We used a machine-learned model to estimate what the named method would give for every value below; these are not calculations or measurements. Some random noise has been added.

Result for an interface holding hydrogen at 1 monolayer coverage between Ag(111) and B-ended TiB2(0001) (remark: not checked against measurements), ML-predicted r²SCAN level, relaxed adhesion energy (work per area to split the interface, minimized over which surface keeps the impurity): 0.3 J/m^2.
Going by ML-predicted r²SCAN, the relaxed adhesion energy (work per area to split the interface, minimized over which surface keeps the impurity) for Ag(111) deposited over nitrogen impurities at 3.3e14 cm⁻² on Zr-ended ZrB2(0001) (remark: not checked against measurements) should be 1.9 J/m^2.
Using ML-predicted r²SCAN+rVV10, we find that the relaxed work of separation (cost per unit area of detaching the film, with the impurity on the more favourable face) for the interface between Au(001) and ZnF2(110) containing carbon at an areal density of 3.9 nm^-2 (remark: this method failed a lab check: a work of adhesion's change between two substrates) is 0.3 J/m^2.
The relaxed film-substrate work of separation that ML-predicted r²SCAN assigns to the interface between Y(0001) and Ta2C(01-11) containing 7.2 atoms of nitrogen per square nanometre (remark: not checked against measurements) is about 2.4 J/m^2.
The table lists the ML-predicted r²SCAN separation energy per unit area (after relaxation, impurity kept on the side that minimizes the energy) for the Co(0001)-on-Ti-ended PbTiO3(100) interface carrying a sheet density of 1.2e15 phosphorus atoms per cm² (remark: not checked against measurements) as 0.3 J/m^2.
The entry for CoAl(110) on MgO(001) with 5.7e14 atoms/cm² of boron trapped beneath the film (remark: not checked against measurements) records the ML-predicted r²SCAN relaxed separation energy per unit area as 1.43 J/m^2.
For reference, the ML-predicted r²SCAN+rVV10 relaxed work of separation (impurity left on the energetically preferred surface) for Ni(001) deposited over 0.38 ML of aluminum on TiN(001) (remark: this method has passed no lab check, and failed one on pairs that react) is 2.1 J/m^2.
The ML-predicted r²SCAN functional places the interfacial work of separation (both surfaces relaxed, impurity retained by the one that binds it more strongly) for the Ga(010)/NaF(001) stack with a sheet density of 2.9e14 titanium atoms per cm² between the layers (remark: not checked against measurements) at 0.3 J/m^2.
Entry for a layer of Ta(110) on a substrate of Ta2O5(100) with 1.10 ML of zirconium sandwiched between them (remark: this method failed a lab check: a work of adhesion's change between two substrates): ML-predicted r²SCAN+rVV10 relaxed film-substrate work of separation = 3.1 J/m^2.
Turning to the Ti(0001)-on-BaO-ended BaZrO3(001) interface carrying silicon at a coverage of 0.54 ML (remark: not checked against measurements), the ML-predicted r²SCAN relaxed interfacial work of separation amounts to 1.21 J/m^2.
For Ir(111) on ZnO(10-10) with 6.0 chlorine atoms per square nanometre between them (remark: this method failed a lab check: a work of adhesion's change between two substrates), we find the ML-predicted r²SCAN+rVV10 relaxed work of separation to be about 0.56 J/m^2.
The ML-predicted r²SCAN value of the relaxed separation work (lower of the values for leaving the impurity on the film or on the substrate) for the Al(111)/HfSi2(101) boundary decorated with an amount of manganese equivalent to 0.80 ML (remark: not checked against measurements) is 4.21 J/m^2.
